Estimates for ideal, clean interfaces

## R-3m BaSiF6(10-10) on Fm-3m YN(100)
surrogate r2SCAN+rVV10 results
W_sep: 0.46 J/m^2

## Pm-3m MgAu(110) on Pnma BaCu2Se2(100)
surrogate r2SCAN+rVV10 results
remark: this method failed a lab check: work of separation
W_sep: 1.52 J/m^2

## film of Ta (100) on SnO2 (110)
surrogate r2SCAN+rVV10 results
remark: this method failed a lab check: work of separation
W_sep: 3.73 J/m^2

## film of TaO2 (110) on Nb5Si3 (110)
surrogate r2SCAN+rVV10 results
W_sep: 2.37 J/m^2

## film of BaS3 (001) on Ca3SnO (100)
surrogate r2SCAN+rVV10 results
W_sep: 1.5 J/m^2

## Ti (0001)/Li-terminated LiAlO2 (101) stack
surrogate r2SCAN+rVV10 results
remark: this method failed a lab check: a work of adhesion's change between two substrates
W_sep: 1.35 J/m^2

## film of Ni3Se2 (10-11) on HfRu (100)
surrogate r2SCAN+rVV10 results
W_sep: 3.23 J/m^2

## Fm-3m Ag(111) on Fm-3m Pb(111)
surrogate r2SCAN+rVV10 results
W_sep: 1.53 J/m^2

## film of VB2 (10-11) on Au (100)
surrogate r2SCAN+rVV10 results
W_sep: 2.55 J/m^2

## film of Ba3TiS5 (001) on KAuO2 (010)
surrogate r2SCAN+rVV10 results
W_sep: 0.25 J/m^2

## film of Sc3InN (100) on Lu2Ti2O7 (100)
surrogate r2SCAN+rVV10 results
remark: this method failed a lab check: work of separation
W_sep: 1.83 J/m^2

## film of NiF2 (110) on TiO2 (110) (P42/mnm)
surrogate r2SCAN+rVV10 results
W_sep: 1.87 J/m^2

## film of NiAl (110) on HfIr3 (100)
surrogate r2SCAN+rVV10 results
W_sep: 4.93 J/m^2

## film of NbPd3 (112) on Mg2PN3 (100)
surrogate r2SCAN+rVV10 results
remark: this method failed a lab check: work of separation
W_sep: 1.98 J/m^2

## film of GaP (111)A on BaO2H2 (001)
surrogate r2SCAN+rVV10 results
W_sep: 1.02 J/m^2

## film of SrPd5 (10-10) on Zr (10-10)
surrogate r2SCAN+rVV10 results
W_sep: 5.15 J/m^2